Machine-learning estimates, not calculations

According to surrogate r2SCAN+rVV10, I4/m Nb4N5(001) on Fm-3m RbCl(110) (remark: this method failed a lab check: work of separation) has a work of separation of 0.58 J/m².
According to surrogate r2SCAN+rVV10, Ac(100) on a FePd(001) substrate has a work of separation of 3.08 J/m².
At the surrogate r2SCAN+rVV10 level, Immm Nb3B4(101) on P-3m1 Sc2C(0001) shows a work of separation of 3.37 J/m².
At the surrogate r2SCAN+rVV10 level, LaSe(100) on a SrCl2(111) substrate (remark: this method failed a lab check: work of separation) shows a work of separation of 0.48 J/m².
At the surrogate r2SCAN+rVV10 level, SrAgP(10-10) on an InGaAs2(100) [zincblende (110)] substrate shows a work of separation of 0.66 J/m².
According to surrogate r2SCAN+rVV10, MgO2H2(0001) on a ScCl3(0001) substrate has a work of separation of 0.2 J/m².
According to surrogate r2SCAN+rVV10, Ag3Sn(001) on a Cu2MgSiS4(110) substrate (remark: this method failed a lab check: work of separation) has a work of separation of 0.53 J/m².
According to surrogate r2SCAN+rVV10, Zr3O(10-11) on a TaP(103) substrate has a work of separation of 3.2 J/m².
At the surrogate r2SCAN+rVV10 level, NiAl(110) on a hexagonal NbN(10-11) substrate shows a work of separation of 3.32 J/m².
At the surrogate r2SCAN+rVV10 level, PdCoO2(0001) on a Fe2B(211) substrate shows a work of separation of 4.94 J/m².
According to surrogate r2SCAN+rVV10, Hf5Al3N(0001) on an Au(111) substrate has a work of separation of 3.43 J/m².
According to surrogate r2SCAN+rVV10, Y2C3(100) on an AlGaAs2(112) [zincblende (110)] substrate (remark: this method failed a lab check: work of separation) has a work of separation of 1.41 J/m².
According to surrogate r2SCAN+rVV10, Pm-3m TbZn(100) on Fm-3m LuS(100) has a work of separation of 1.78 J/m².
According to surrogate r2SCAN+rVV10, I4/m Ti5Se4(110) on Fm-3m Co2MnAl(110) has a work of separation of 1.81 J/m².
At the surrogate r2SCAN+rVV10 level, PdGe(101) on an AlB2(0001) substrate shows a work of separation of 2.56 J/m².
According to surrogate r2SCAN+rVV10, HgPo(100) on a Te(10-10) substrate (remark: this method failed a lab check: work of separation) has a work of separation of 0.35 J/m².
At the surrogate r2SCAN+rVV10 level, Ti3O(0001) on a SrCaGe(100) substrate (remark: this method failed a lab check: work of separation) shows a work of separation of 1.42 J/m².
At the surrogate r2SCAN+rVV10 level, TlBr(100) on a CaZrO3(010) substrate shows a work of separation of 0.6 J/m².
According to surrogate r2SCAN+rVV10, P3112 V6C5(0001) on F-43m ZnTe(100) (remark: this method failed a lab check: work of separation) has a work of separation of 1.19 J/m².
According to surrogate r2SCAN+rVV10, MgI2(01-11) on a KMgF3(100) substrate has a work of separation of 0.37 J/m².
At the surrogate r2SCAN+rVV10 level, TiN(001) deposited on tugarinovite-type MoO2(100) (remark: this method has passed no lab check, and failed one on pairs that react) shows a work of separation of 2.07 J/m².
At the surrogate r2SCAN+rVV10 level, Pd(111) on an AgGaSe2(101) substrate (remark: this method failed a lab check: work of separation) shows a work of separation of 1.85 J/m².
According to surrogate r2SCAN+rVV10, Ru(0001) deposited on TaN-ended ε-Fe2N-type Ta2N(11−21) (remark: this method has passed no lab check, and failed one on pairs that react) has a work of separation of 5.06 J/m².
At the surrogate r2SCAN+rVV10 level, Pd3Te2(010) on a Ga2Te5(101) substrate (remark: this method failed a lab check: work of separation) shows a work of separation of 0.9 J/m².
According to surrogate r2SCAN+rVV10, Mo2N(001) on a tetragonal GeO2(100) substrate (remark: this method failed a lab check: work of separation) has a work of separation of 2.19 J/m².
According to surrogate r2SCAN+rVV10, Mo(110) deposited on B-ended aluminium diboride-type ScB2(0001) (remark: this method has passed no lab check, and failed one on pairs that react) has a work of separation of 6.11 J/m².
According to surrogate r2SCAN+rVV10, Pm-3n V3Sb(110) on Pbcn MgNb2O6(010) (remark: this method failed a lab check: work of separation) has a work of separation of 2.95 J/m².
At the surrogate r2SCAN+rVV10 level, Ni3N(10-11) on a hexagonal NbN(10-11) substrate shows a work of separation of 4.29 J/m².
According to surrogate r2SCAN+rVV10, TiW(100) [bcc (100)] on a Ge(100) substrate (remark: this method failed a lab check: work of separation) has a work of separation of 3.4 J/m².
At the surrogate r2SCAN+rVV10 level, PdSb2(111) on an ilmenite-type CaSnO3(0001) substrate (remark: this method failed a lab check: work of separation) shows a work of separation of 0.85 J/m².
At the surrogate r2SCAN+rVV10 level, DyH2(111) on an Au(110) substrate shows a work of separation of 2.46 J/m².
At the surrogate r2SCAN+rVV10 level, TiSi2(021) (Cmcm) on a SrMg2As2(0001) substrate (remark: this method failed a lab check: work of separation) shows a work of separation of 1.08 J/m².